# Estimates from a network trained on simulations for possibly hypothetical materials (not calculations)

Task: estimate the ML-r2SCAN with HSE06 band edges result for a Ho-for-Cd substitution (Ho_Cd) in Ag2CdSnSe2Te2 (space group P-1, No. 2) (remark: further charges may be stable; 4f levels left out).
Answer: trap level Et − Ev (0/+1) 0.72 eV

Task: estimate the ML-r2SCAN+U result for SrCaHgTlO5 (space group C2) (remark: without LO-TO splitting).
Answer: highest phonon wavenumber at q = 0 (without LO–TO splitting) 561 1/cm

Task: estimate the ML-r2SCAN+rVV10 result for Hg6B2Te3Se5 (space group P-1, No. 2) (temperature: 300).
Answer: average LTC at 300 K excluding isotope scattering, from r2SCAN Boltzmann transport calculations 0.317 W/mK

Task: estimate the ML-DFT-r2SCAN result for Mn2BiSb (space group R3, No. 146).
Answer: electrical resistivity at 300 K 61 μΩ cm

Task: estimate the ML-r2SCAN with HSE06's shift result for amorphous Ge37In4Se59 (remark: a learned potential made the glass; this method failed a lab check).
Answer: predicted Tauc gap 1.27 eV

Q: What does ML-DFT-r2SCAN give for MoPd9Cu2 (212) (space group P4/mmm, No. 123)?
A: The γ_surf is 1.70 J m⁻².

Q: What does ML-HSE06 + spin-orbit coupling give for the AlP0.6875As0.3125–Ga0.25Al0.75As heterointerface on a (001) In0.125Al0.875As substrate (remark: this method failed a lab check)?
A: The VBO (AlAs0.3125P0.6875 relative to Al0.75Ga0.25As) is -0.32 eV.

Q: What does ML-r2SCAN+U give for PoSO3 (space group P-1, No. 2)?
A: The effective mass of holes is 1.17 m₀.

Task: estimate the ML-r2SCAN+rVV10 result for Rb2MgGeTe4 (20-1) (space group C2/c, No. 15).
Answer: γ_surf 0.27 J m⁻²

Task: estimate the ML-DFT-r2SCAN result for AlTiMn11 (space group Cm, No. 8).
Answer: formation energy from the elements -0.01 eV per atom

Task: estimate the ML-DFT-r2SCAN result for crystalline TiVN2/amorphous ZrO2, interfacial oxygen 4.5 nm⁻² (remark: a learned potential made the glass; this method failed a lab check).
Answer: effective gate work function φm,eff 5.01 eV

Task: estimate the ML model of a dielectric-dependent hybrid + spin-orbit coupling result for the Pb0.5Ca0.5SnO3–LaScO3 heterointerface on a (001) SrSnO3 substrate (remark: this method failed a lab check).
Answer: VBO (Ca0.5Pb0.5SnO3 relative to LaScO3) 0.71 eV

Q: What does ML-HSE06 + spin-orbit coupling give for Hg0.625Cd0.375S/CdTe on CdTe(001) (remark: this method failed a lab check)?
A: The VBO (Hg0.625Cd0.375S relative to CdTe) is -0.26 eV.

Task: estimate the ML-DFT-r2SCAN result for La5Ge4 (space group R-3m, No. 166).
Answer: Drude plasma frequency calculated with r2SCAN 1.67 eV

Q: What does ML-DD-RSH-CAM give for an O monovacancy (V_O) in La7ScInAl7O24 (space group P1, No. 1) (remark: further charges may be stable)?
A: The trap level Et − Ev (0/+1) is 4.37 eV.

Q: What does ML-DFT-r2SCAN give for Gd12Nb3ReO28 (space group P1)?
A: The formation energy from the elements is -3.45 eV per atom.

Task: estimate the ML-DFT-r2SCAN result for Pd3Zn7 (space group C2/m, No. 12).
Answer: Drude plasma energy ħΩ_p 7.31 eV

Task: estimate the ML-r2SCAN+rVV10 result for the SiTe2 bilayer (remark: this method failed a lab check).
Answer: work of separation 0.296 J m⁻²

Q: What does ML-DFT-r2SCAN give for amorphous SiO2/HfO2 with an oxide layer of 75% Ti and 25% Tm (remark: a learned potential made the glass; this method failed a lab check; the HfO2 is largely crystalline)?
A: The threshold voltage shift ΔVth is -0.074 V.

Q: What does ML-DFT-r2SCAN give for Ta15Al9Fe2Si (010) (space group Pmm2, No. 25)?
A: The γ_surf is 2.47 J m⁻².

Q: What does ML-r2SCAN+rVV10 give for Al(001) on Mo2B(101) (CuAl2 structure) (remark: this method failed a lab check)?
A: The work of separation is 3.95 J m⁻².

Q: What does ML-HSE06, on the structure from r2SCAN give for WSiO3 (space group Pmma, No. 51)?
A: The high-frequency dielectric constant is 4.37.

Task: estimate the ML-DFT-r2SCAN result for SrYb2Si3O10 (space group P2_1/m, No. 11).
Answer: formation energy from the elements -3.31 eV per atom

Q: What does ML-DFT-HSE06 give for Zn3ZrO5 (space group P6_3/mmc, No. 194)?
A: The predicted energy band gap is 3.05 eV.